Estimated by a model fitted to DFT

[ML-estimated HSE06] α-quartz SiO2, Mg on Si's site next to Re on Si's site: complex binding energy with E_F at the conduction band's bottom = -1.01 eV
[ML-HSE06] polar orthorhombic HfO2, substitutional As on the Hf sublattice next to a N interstitial: energy lowering upon pairing, As_Hf(-3) + N_i(-1) → As_Hf–N_i(-4) = 0.23 eV
[estimated HSE06] monoclinic ZrO2, In_Zr-Mn_Zr pair: neutral complex dissociation energy = 0.83 eV
[ML-HSE06] CuAu-I ordered InGaAs2, complex of cadmium on the gallium site and a gallium vacancy, an ordered alloy: binding energy in the neutral charge state = 0.31 eV
[ML-predicted HSE06] cubic BN, Y-on-B substitution and a single Be atom replacing B side by side: binding energy at E_F = the conduction band's bottom = -0.12 eV
[surrogate HSE06] zinc-blende InP, nearest-neighbor pair of a Cl atom at an interstitial site and a Be atom at an interstitial site: energy lowering upon pairing, Be_i(+2) + Cl_i(+1) → Be_i–Cl_i(+3) = -0.25 eV
[ML-HSE06] 4H-SiC, titanium in place of one silicon atom beside sulfur on the silicon site: neutral-state association energy = 0.53 eV
[estimated HSE06] hexagonal GeO2, substitutional Y on the Ge site and an extra Cl atom between lattice sites on neighbouring sites: fixed-charge binding energy for Y_Ge(0) + Cl_i(+1) → Y_Ge–Cl_i(+1) = 1.21 eV
[ML-HSE06] zinc-blende ZnS, Ta occupying one Zn site and the Ta-on-Zn substitution side by side: pair binding energy (Ta_Zn(0) + Ta_Zn(+1) → Ta_Zn–Ta_Zn(+1)) = 0.38 eV
[surrogate HSE06] diamond, nearest-neighbor pair of Sn on the C site and a Cl_C substitution: fixed-charge binding energy (q = 0) = 1.47 eV
[surrogate HSE06] HfZrO4 (Pc), Lu_Zr-N_i complex, an ordered alloy: complex binding energy, Lu_Zr(-1) + N_i(+1) → Lu_Zr–N_i(0) = 0.38 eV
[surrogate HSE06] rutile SnO2 (P42/mnm), Si substituting for Sn immediately neighbouring Li at a site normally held by Sn: charge-conserving binding energy for Li_Sn(-1) + Si_Sn(0) → Li_Sn–Si_Sn(-1) = 0.94 eV
[ML-HSE06] diamond-cubic Ge, Au on the Ge site next to Bi on the Ge site: energy gain upon Au_Ge(-2) + Bi_Ge(+1) + e⁻ → Au_Ge–Bi_Ge(-2) = 0.87 eV
[ML-predicted HSE06] hafnon, HfSiO4, Cl replacing an O atom next to Si in place of one Hf atom: binding energy of the pair in charge state -1 = 2.08 eV
[ML-HSE06] SiGe, ordered as zinc blende (the real alloy is random), Bi in place of one Ge atom paired with P at a Ge site: pair binding energy for a Fermi level at the valence band's top = -0.25 eV
[ML-estimated HSE06] bixbyite In2O3, complex of a Fe_In substitution and zinc on the indium site: binding energy of the pair in charge state +2 = 0.08 eV
[ML-predicted HSE06] silicon, Ag replacing a Si atom paired with interstitial F: binding energy for Ag_Si(-1) + F_i(+1) → Ag_Si–F_i(0) = 1.11 eV
[estimated HSE06] B4 ZnO, S on O's site next to interstitial Cl: reaction energy gain for S_O(0) + Cl_i(+1) → S_O–Cl_i(+1) = 0.07 eV
[ML-estimated HSE06] wurtzite GaN, Se_N-Cu_i complex: equilibrium binding energy at the conduction band's bottom = 0.85 eV
[ML-predicted HSE06] 2H-AlN, complex of the Al vacancy and a N interstitial: fixed-charge binding energy (q = -3) = 1.26 eV
[ML-predicted HSE06] bixbyite Y2O3, Ag_Y-Hf_Y complex: energy lowering upon pairing, Ag_Y(0) + Hf_Y(+1) → Ag_Y–Hf_Y(+1) = 0.26 eV
[surrogate HSE06] monoclinic Ga2O3, complex of a vacant Ga site and a vacant Ga site at nearest-neighbour separation: binding energy (positive if they attract) (v_Ga(-3) + v_Ga(-3) → v_Ga–v_Ga(-6)) = -1.83 eV
[surrogate HSE06] hexagonal La2O3 (P-3m1), Ta substituting for La and an interstitial Mn atom on neighbouring sites: fixed-charge binding energy (q = -1) = 1.1 eV
[ML-predicted HSE06] α-Al2O3, Hf on Al's site next to Sn on Al's site: fixed-charge binding energy for Hf_Al(+1) + Sn_Al(-1) → Hf_Al–Sn_Al(0) = 1.55 eV
[estimated HSE06] 2H-MoS2 (P63/mmc), nearest-neighbour configuration of the Ba_Mo substitutional defect and the Cu_i defect: complex binding energy, Ba_Mo(-2) + Cu_i(+1) → Ba_Mo–Cu_i(-1) = 1.02 eV
[ML-estimated HSE06] beta-Si3N4 (P63/m), vacancy of N next to interstitial Be: binding energy of the neutral pair = 3.47 eV
[estimated HSE06] rutile TiO2, Re occupying one Ti site directly beside Ta occupying one Ti site: binding energy with pair and constituents neutral = 0.16 eV
[ML-HSE06] zinc-blende GaAs, Br_As-Mn_i pair: energy released by the reaction Br_As(0) + Mn_i(0) → Br_As–Mn_i(0) = 0.51 eV
[surrogate HSE06] sinoite (Si2N2O), Mn interstitial directly beside the Ga_Si substitutional defect: binding energy (positive if they attract) (Ga_Si(-1) + Mn_i(+1) → Ga_Si–Mn_i(0)) = 1.2 eV
[ML-predicted HSE06] bulk 2H-WS2, nearest-neighbor pair of yttrium in place of one tungsten atom and manganese at a tungsten site: binding energy of the complex formed via Mn_W(0) + Y_W(-2) → Mn_W–Y_W(-2) = 0.22 eV
[ML-predicted HSE06] rock-salt MgO, one C atom in place of a host O atom directly beside Ga occupying one Mg site: binding energy associated with C_O(+4) + Ga_Mg(+1) → C_O–Ga_Mg(+5) = -1.01 eV
[estimated HSE06] zinc-blende GaP, Mg on Ga's site next to interstitial Be: binding energy (Fermi level at mid-gap) = 1.12 eV